{"compound": "C3H4BO2Cl3", "space_group": "P-1", "system": "Vac(H)", "method": "ML-r2SCAN+rVV10 with HSE06 band edges", "remark": "further charges may be stable", "(0/1-) thermodynamic transition level above the valence band edge [eV]": 3.11}
{"compound": "ReAl2Sn", "space_group": "P2_1/c", "system": "single Sn ↔ Re site swap, charge: 0", "method": "ML-r2SCAN meta-GGA", "energy cost of swapping two nearby atoms [eV]": 3.29}
{"compound": "Cu3PdO3", "space_group": "C2/c", "method": "ML-r2SCAN, quasi-harmonic to first order", "r2SCAN-calculated average linear thermal expansivity at T = 300 K [ppm/K]": 5.1}
{"compound": "B2CS(0001)", "space_group": "P-3m1", "method": "ML-r2SCAN meta-GGA", "valence band maximum below the vacuum level [eV]": 5.43}
{"compound": "Mo12PbGe3", "space_group": "P-1", "system": "(010) surface", "method": "ML-r2SCAN meta-GGA", "specific surface energy [J/m2]": 2.08}
{"compound": "AgBi2TeO8(010)", "space_group": "C2/m", "method": "ML-RPBE", "DFT-RPBE COOH adsorption energy [eV]": -0.50}
{"compound": "Yb5Gd5As6P4O40", "space_group": "Aea2", "method": "ML-r2SCAN meta-GGA", "effective mass of holes [m_e]": 25.5}
{"compound": "amorphous SiO2/HfO2 with a mixed-oxide dipole layer (50% Ta, 50% Zr, 10.9×10¹⁴ cations/cm²)", "method": "ML-r2SCAN meta-GGA", "remark": "a learned potential made the glass; this method failed a lab check; the HfO2 is largely crystalline", "V_t shift [V]": -0.116}